Within ML-r2SCAN, the interface between ZrNi₂Si₂ and ZnTe(001) is found to have a specific interface energy γi of 1.11 J/m^2. Li₂SrGeTe₄ (I-42m) was studied in ML-r2SCAN+rVV10, where its hole effective mass mp* equals 0.54 mₑ. V₃Fe₂Cu₃Se (C2/m) was studied in ML-r2SCAN, where its plasma energy equals 2.32 eV. Mg0.1875Zn0.8125O/In0.125Al0.875N on In0.1875Ga0.8125N(10−10) was studied in ML-HSE06 with spin–orbit coupling (remark: this method failed a lab check), where its valence band offset ΔEv (positive if lower in the second layer) equals 0.23 eV. crystalline Ru3Zr on amorphous Al2O3 with 2 O/nm² between them was studied in ML-r2SCAN (remark: a learned potential made the glass; this method failed a lab check), where its effective work function (EWF) equals 4.33 eV. amorphous Sb16Ga9S75 was studied in an ML model of a learned potential, where its mass density equals 3.17 g/cm^3. a-SiTiAlZnOx (Si:Ti:Al:Zn = 47:21:20:12) was studied in ML-r2SCAN+rVV10 (remark: a learned potential made the glass), where its formation energy relative to the pure elements equals -2.95 eV atom⁻¹. Ac₂Zr₂PaNbO₁₂ (P2) was studied in ML-PBE0 (remark: without LO-TO splitting), where its highest phonon wavenumber at q = 0 (without LO–TO splitting) equals 774 1/cm. a hexagonal CdS(11-20)/SrZrN₂(10-14) junction was studied in ML-r2SCAN+rVV10 with HSE06 band edges, where its valence band offset ΔEv (positive if lower in the substrate) equals -1.16 eV. A dilute Nb dopant in Sb (R-3m) was studied in ML-r2SCAN+rVV10, where its solution energy E_sol (elemental solute reference) equals 1.64 eV. the K₂ZrBi₂(130) surface (Ibam) was studied in ML-r2SCAN, where its specific surface energy equals 0.20 J/m^2. A neodymium dopant on a mercury site in Cu₂HgSiTe₄ (I-42m) was studied in ML-r2SCAN+rVV10 with HSE06 band edges (remark: further charges may be stable; 4f levels left out), where its (+1/0) level relative to the valence band maximum equals 0.81 eV. Ta₂WCo₃ (P-62m) was studied in ML-r2SCAN, where its incompressibility equals 244 GPa. Within ML-r2SCAN, the interface between crystalline TaAlN₂ and a-ZrO₂, with 7 O/nm² at the interface (remark: a learned potential made the glass; this method failed a lab check) is found to have an effective work function (EWF) of 4.16 eV. The (100) surface of GeC6As2H18Br4 (P21/c) was studied in ML-r2SCAN+rVV10, where its ionization potential equals 5.99 eV. the LaGaO₃/K₀.₅Ag₀.₅TaO₃ heterojunction on a (001) LSAT substrate was studied in an ML model of a dielectric-dependent hybrid with spin–orbit coupling (remark: this method failed a lab check), where its valence band offset ΔEv (positive if lower in the second layer) equals -0.49 eV. Within ML-r2SCAN, the TiTa₃Ni₄(110) surface (Cm) is found to have a specific surface energy of 2.53 J/m^2. Within ML-r2SCAN, the TiBiTe(201) surface (P4/nmm) is found to have an E_vac − EF of 4.28 eV. Within an ML model of the study of a defect (r2SCAN+rVV10, against HSE06's band edges, with one trapped carrier's self-interaction removed), an interstitial silver atom in KBa₃PbBi (Pmc2₁) (remark: further charges may be stable) is found to have an E_f(defect) at EF = (EV + EC)/2 for the most favorable chemical potentials of 0.62 eV. Within ML-r2SCAN+rVV10, Ge₁₄H₁₂BrNO₂S (P-1) is found to have a conduction-band effective mass of 1.09 mₑ. KYGe₂Br₈ (P-1) was studied in ML-r2SCAN+rVV10, where its E_form equals -1.33 eV atom⁻¹. amorphous SiO2/HfO2 with an oxide layer of 75% Ga and 25% V was studied in ML-r2SCAN (remark: a learned potential made the glass; this method failed a lab check; the HfO2 is largely crystalline), where its gate threshold voltage shift equals 0.076 V. Within ML-r2SCAN, Sr₃CaTh₄Al₈O₂₄ (P-1) is found to have an isotope-pure κph at T = 300 K, averaged over directions (BTE, r2SCAN) of 3.8 W/m·K. Within ML-r2SCAN+rVV10 with HSE06 band edges, Im-3m W(110) on I4/mmm Sr4P2O(101), fit 3 (remark: this method failed a lab check) is found to have a Schottky barrier to the conduction band of 0.15 eV. a-Mg–In–Te (25 at.% Mg, 16 at.% In and 59 at.% Te) was studied in ML-r2SCAN+rVV10 (remark: a learned potential made the glass), where its mass density equals 5.06 g/cm^3. the LuMoO₄(-111) surface (P-1) was studied in ML-r2SCAN, where its ionization potential equals 5.08 eV. SnTe(110) on top of Ba₂BiSbO₆(01-12) was studied in ML-r2SCAN+rVV10 (remark: this method failed a lab check), where its work of separation per unit area equals 0.64 J/m^2. a two-layer Nb₂AgS₄ slab was studied in ML-r2SCAN+rVV10 (remark: this method failed a lab check), where its separation energy per unit area equals 0.406 J/m^2. the CuZn₄S₅(100) surface (I-4) was studied in ML-RPBE, where its N adsorption energy (RPBE) equals 1.68 eV. the CaSnO₃/Ba₀.₅Sr₀.₅Zr₀.₂₅Ti₀.₇₅O₃ heterojunction on a (001) SrZrO₃ substrate was studied in an ML model of a dielectric-dependent hybrid with spin–orbit coupling (remark: this method failed a lab check), where its conduction band offset ΔEc (positive if lower in the first layer) equals -0.12 eV. An interstitial hydrogen atom in Sm₃WO₇ (C222₁) was studied in ML-HSE06 (remark: further charges may be stable; 4f levels left out), where its (0/−1) level relative to the valence band maximum equals 1.75 eV. amorphous Ca59Si41 oxynitride with 30% N was studied in ML-r2SCAN with HSE06's shift (remark: a learned potential made the glass; this method failed a lab check), where its estimated Tauc optical gap equals 4.51 eV.